Machine-learning estimates, not calculations

CaF2 in Fm-3m, S_F-Y_Ca complex; surrogate HSE06 (remark: shallow levels aren't counted); 0/-2 level, VBM-referenced: 9.18 eV
α-Al2O3, complex of one Zr atom in place of a host Al atom and Cu at an interstitial site at nearest-neighbour separation; estimated HSE06 (remark: shallow levels aren't counted); transition level above valence band (+1/0): 6.22 eV